1. crystalline PtTa/ZrO2: ML-DFT-r2SCAN (remark: a learned potential made the glass; this method failed a lab check) effective work function 4.1 eV